Estimates for ideal, clean interfaces

estimated r2SCAN+rVV10 gives Y$_{2}$BiO$_{2}$(001) (I4/mmm) on a LuMg(100) (Pm$\bar{3}$m) substrate a work of separation (WoS) of 3.04 J m-2.
estimated r2SCAN+rVV10 gives R-3m MoB2(01-12) on I-42d CuAlS2(101) (remark: this method failed a lab check: work of separation) a work of separation (WoS) of 1.55 J m-2.
estimated r2SCAN+rVV10 predicts that CuAu$_{3}$(111) (Pm$\bar{3}$m) on a BaNb$_{7}$O$_{9}$(001) (P4/mmm) substrate has a work of separation (WoS) of 1.21 J m-2.
estimated r2SCAN+rVV10 gives Ni(001) on top of rhenium diboride-type ReB$_{2}$(11$\bar{2}$0) (remark: this method has passed no lab check, and failed one on pairs that react) an interfacial cleavage energy of 4.89 J m-2.
estimated r2SCAN+rVV10 predicts that Pm-3m ScRh3(100) on Pm-3m KTaO3(100) (remark: this method failed a lab check: work of separation) has a work of separation (WoS) of 0.94 J m-2.
estimated r2SCAN+rVV10 gives PdSb$_{2}$(100) (Pa$\bar{3}$) on a KAs(001) (P2$_{1}$2$_{1}$2$_{1}$) substrate (remark: this method failed a lab check: work of separation) a work of separation (WoS) of 0.64 J m-2.
estimated r2SCAN+rVV10 gives CrSBr(001) (Pmmn) on a Ba$_{2}$ZnSb$_{2}$(010) (Ibam) substrate a work of separation (WoS) of 0.41 J m-2.
estimated r2SCAN+rVV10 gives MoP(10$\bar{1}$0) (P$\bar{6}$m2) on a CaPtO$_{3}$(011) (Cmcm) substrate (remark: this method failed a lab check: work of separation) a work of separation (WoS) of 2.37 J m-2.
estimated r2SCAN+rVV10 gives VH$_{2}$(111) (Fm$\bar{3}$m) on a HfSiS(001) (P4/nmm) substrate a work of separation (WoS) of 0.7 J m-2.
estimated r2SCAN+rVV10 gives CoGe$_{2}$(201) (Cmce) on a NaRhO$_{2}$(0001) (R$\bar{3}$m) substrate (remark: this method failed a lab check: work of separation) a work of separation (WoS) of 0.89 J m-2.
estimated r2SCAN+rVV10 predicts that TiB$_{2}$(10$\bar{1}$2) (P6/mmm) on a Pd$_{3}$Sn(100) (Pm$\bar{3}$m) substrate has a work of separation (WoS) of 4.18 J m-2.
estimated r2SCAN+rVV10 gives Au(110) (Fm$\bar{3}$m) on a Rh$_{2}$P(110) (Fm$\bar{3}$m) substrate a work of separation (WoS) of 2.37 J m-2.
estimated r2SCAN+rVV10 predicts that WC(11$\bar{2}$0) (P$\bar{6}$m2) on a SnSe(100) (Pnma) substrate (remark: this method failed a lab check: work of separation) has a work of separation (WoS) of 1.59 J m-2.
estimated r2SCAN+rVV10 gives Be(0001) (P6$_{3}$/mmc) on a CdS(0001)B (P6$_{3}$mc) substrate (remark: this method failed a lab check: work of separation) a work of separation (WoS) of 1.19 J m-2.
estimated r2SCAN+rVV10 gives PrMg$_{2}$(111) (Fd$\bar{3}$m) on a ZrS$_{2}$(0001) (P$\bar{3}$m1) substrate (remark: this method failed a lab check: work of separation) a work of separation (WoS) of 1.92 J m-2.
estimated r2SCAN+rVV10 gives ZrRh$_{3}$(110) (Pm$\bar{3}$m) on a Ti$_{5}$Al$_{2}$C$_{3}$(0001) (R$\bar{3}$m) substrate a work of separation (WoS) of 5.27 J m-2.
estimated r2SCAN+rVV10 predicts that Cmcm NiB(010) on F-43m GaSb(100) (remark: this method failed a lab check: work of separation) has a work of separation (WoS) of 1.38 J m-2.
estimated r2SCAN+rVV10 gives Tc(10$\bar{1}$0) (P6$_{3}$/mmc) on a BaAgP(10$\bar{1}$0) (P6$_{3}$/mmc) substrate (remark: this method failed a lab check: work of separation) a work of separation (WoS) of 2.08 J m-2.
estimated r2SCAN+rVV10 predicts that YSi$_{2}$(001) (I4$_{1}$/amd) on a Ge(100) (Fd$\bar{3}$m) substrate (remark: this method failed a lab check: work of separation) has a work of separation (WoS) of 2.35 J m-2.
estimated r2SCAN+rVV10 gives TaN(100) (Fm$\bar{3}$m) on a ZnCl$_{2}$(100) (Pna2$_{1}$) substrate (remark: this method failed a lab check: work of separation) a work of separation (WoS) of 1.07 J m-2.
estimated r2SCAN+rVV10 predicts that Sb$_{2}$TeSe$_{2}$(0001) (R3m) on a BAsO$_{4}$(100) (I$\bar{4}$) substrate has a work of separation (WoS) of 0.19 J m-2.
estimated r2SCAN+rVV10 gives Fm-3m HfB12(100) on P63/mmc Mo2GaC(0001) a work of separation (WoS) of 5.26 J m-2.
estimated r2SCAN+rVV10 gives ZrB$_{2}$(0001) (P6/mmm) on an YSF(0001) (P6$_{3}$/mmc) substrate (remark: this method failed a lab check: work of separation) a work of separation (WoS) of 1.43 J m-2.
estimated r2SCAN+rVV10 gives Fd-3m HfMo2(100) on Pnma NiGe(001) a work of separation (WoS) of 4.58 J m-2.
estimated r2SCAN+rVV10 gives Fm-3m Co2MnAl(110) on R-3m NaHF2(01-12) (remark: this method failed a lab check: work of separation) a work of separation (WoS) of 0.49 J m-2.
estimated r2SCAN+rVV10 predicts that La(001) on top of monazite-type LaPO$_{4}$(010) (remark: this method failed a lab check: a work of adhesion's change between two substrates) has an interfacial cleavage energy of 0.82 J m-2.
estimated r2SCAN+rVV10 predicts that KHoS$_{2}$(0001) (R$\bar{3}$m) on a PbTiO$_{3}$(100) (P4mm) substrate has a work of separation (WoS) of 0.47 J m-2.
estimated r2SCAN+rVV10 predicts that HfTe$_{2}$(0001) (P$\bar{3}$m1) on a TaP(001) (I4$_{1}$md) substrate has a work of separation (WoS) of 1.92 J m-2.
estimated r2SCAN+rVV10 predicts that Nb$_{3}$Sn(110) (Pm$\bar{3}$n) on a CaCN$_{2}$(01$\bar{1}$2) (R$\bar{3}$m) substrate (remark: this method failed a lab check: work of separation) has a work of separation (WoS) of 1.24 J m-2.
estimated r2SCAN+rVV10 predicts that Pd$_{4}$Se(100) (P$\bar{4}$2$_{1}$c) on a Nb(110) (Im$\bar{3}$m) substrate has a work of separation (WoS) of 4.67 J m-2.
estimated r2SCAN+rVV10 gives VB$_{2}$(10$\bar{1}$2) (P6/mmm) on a VNi$_{3}$(101) (I4/mmm) substrate a work of separation (WoS) of 4.91 J m-2.
estimated r2SCAN+rVV10 gives Pmmn Ag3Sn(100) on Fddd Ag2SO4(001) (remark: this method failed a lab check: work of separation) a work of separation (WoS) of 0.94 J m-2.